Surrogate-model predictions

wurtzite GaN [P63mc], complex of iron substituting for gallium and substitutional lanthanum on the gallium sublattice by estimated HSE06 -> pair binding energy for a Fermi level at the valence band's top 0.44 eV
zircon (ZrSiO4), complex of a P_Zr substitution and S in place of one O atom by ML-estimated HSE06 -> neutral complex dissociation energy 1.18 eV
monoclinic HfO2 [P21/c], N interstitial as a nearest neighbour of Sc at a site normally held by Hf by estimated HSE06 -> binding energy of the pair in charge state +1 0.93 eV
HfSiO4 [I41/amd], first-neighbour pair formed by W on the Si sublattice and S occupying one O site by surrogate HSE06 -> association energy for S_O(+4) + W_Si(+2) → S_O–W_Si(+6) -2.01 eV
cubic InP [F-43m], Ag on the In sublattice with Cd occupying one In site as its nearest neighbour by ML-predicted HSE06 -> neutral-state association energy 0.28 eV
monoclinic ZrO2 [P21/c], complex of a Re atom occupying a Zr site and Sc replacing a Zr atom by ML-predicted HSE06 -> binding energy (positive if they attract) (between neutral defects) 3.39 eV
cubic BAs [F-43m], single Fe atom replacing B and Zn at a site normally held by B on neighbouring sites by estimated HSE06 -> defect-pair binding energy for Fe_B(-1) + Zn_B(-1) → Fe_B–Zn_B(-2) -0.39 eV
diamond-cubic Ge [Fd-3m], Zn on the Ge sublattice and one Bi atom in place of a host Ge atom side by side by ML-HSE06 -> pair binding energy at total charge -1 0.8 eV
alpha-Al2O3 [R-3c], C on Al's site next to interstitial Mn by estimated HSE06 -> pair binding energy at total charge -4 3.55 eV
cubic diamond (C), 1NN complex of one P atom in place of a host C atom with Re occupying one C site by ML-estimated HSE06 -> complex binding energy, P_C(+1) + Re_C(+2) → P_C–Re_C(+3) -2.43 eV
diamond cubic Si [Fd-3m], extra Cl atom between lattice sites and an extra O atom between lattice sites on neighbouring sites by ML-HSE06 -> binding energy (positive if they attract) (Cl_i(+1) + O_i(0) → Cl_i–O_i(+1)) 0.72 eV
In0.5Ga0.5As, with In and Ga in alternate (001) planes (the real alloy is mostly random), substitutional Fe on the Ga site immediately neighbouring one C atom in place of a host As atom by estimated HSE06 -> binding energy (positive if they attract) (C_As(-1) + Fe_Ga(0) + h⁺ → C_As–Fe_Ga(0)) 0.11 eV
A-La2O3, Na_La-P_La complex by ML-predicted HSE06 -> pair binding energy (Na_La(0) + P_La(+2) → Na_La–P_La(+2)) 0.71 eV
HfZrO4 [Pc], extra Cr atom between lattice sites directly beside Zn occupying one Hf site, an ordered alloy by ML-estimated HSE06 -> binding energy (positive if they attract) (Zn_Hf(-1) + Cr_i(+3) → Zn_Hf–Cr_i(+2)) 2.67 eV
wurtzite AlN [P63mc], complex of Si occupying one Al site and Zn substituting for Al at nearest-neighbour separation by ML-predicted HSE06 -> binding energy (positive if they attract) (Fermi level at the valence band's top) 0.03 eV
rutile SnO2, first-neighbour pair formed by one Si atom in place of a host Sn atom and the Sn monovacancy by estimated HSE06 -> stabilization energy of the pair in Si_Sn(0) + v_Sn(-3) → Si_Sn–v_Sn(-3) 0.98 eV
zinc-blende CdTe, 1NN complex of Sn occupying one Cd site with Zr on the Cd sublattice by ML-HSE06 -> binding energy (positive if they attract) (Fermi level at mid-gap) -0.1 eV
beta-Ga2O3 [C2/m], Ca in place of one Ga atom next to Sn in place of one Ga atom by ML-HSE06 -> binding energy (positive if they attract) (between neutral defects) 3.84 eV
sinoite (Si2N2O), F in place of one O atom paired with Ti on the Si site by ML-HSE06 -> energy lowering upon pairing, F_O(+1) + Ti_Si(-1) → F_O–Ti_Si(0) 1.83 eV
4H-SiC, substitutional germanium on the silicon sublattice beside silver replacing a silicon atom by ML-estimated HSE06 -> binding energy of the pair in charge state -2 -0.07 eV
sphalerite (ZnS), complex of a hafnium atom occupying a zinc site and a tellurium atom occupying a sulfur site by ML-predicted HSE06 -> fixed-charge binding energy for Hf_Zn(+1) + Te_S(0) → Hf_Zn–Te_S(+1) 0.25 eV
zinc-blende GaAs [F-43m], 1NN complex of one Si atom in place of a host Ga atom with one Li atom in place of a host Ga atom by ML-HSE06 -> binding energy at E_F = the valence band's top 0.34 eV
fluorite CaF2, Br_F-Nb_Ca pair by estimated HSE06 -> binding energy (positive if they attract) (Br_F(0) + Nb_Ca(+1) → Br_F–Nb_Ca(+1)) 0.81 eV
argutite (GeO2), nearest-neighbor pair of a Zr_Ge substitution and antimony in place of one germanium atom by ML-predicted HSE06 -> binding energy (positive if they attract) (Sb_Ge(+1) + Zr_Ge(0) → Sb_Ge–Zr_Ge(+1)) 0.05 eV